* Sc3LuO6 (Pcca): ML-DFT (r2SCAN) electron effective mass 1.9 electron masses
* Fr3Sc(SbO4)2 (P-3m1): ML-DFT (r2SCAN) electron effective mass 0.4 electron masses
* SnPdPrLi (F-43m): ML-DFT (r2SCAN) electron effective mass 0.6 electron masses
* C12H17Cl3N2Pd (P-1): ML-r2SCAN+rVV10 electron effective mass 8 electron masses